Surrogate-model predictions

* wurtzite GaN (space group P63mc), Hf on Ga's site next to interstitial Co: surrogate HSE (remark: shallow levels aren't counted) (+/0) charge transition level above the VBM 3.1 eV